- C18H30N4S2 (space group P-1, No. 2), (01-1) face: ML-r2SCAN+rVV10 surface energy 0.11 J/m²
- cubic CeO2(110)/MgHfS3(100) (Pm-3m) heterojunction, lattice match 3: ML-r2SCAN+rVV10 with HSE06 band edges valence band lineup (CeO2 measured from MgHfS3) -2.03 eV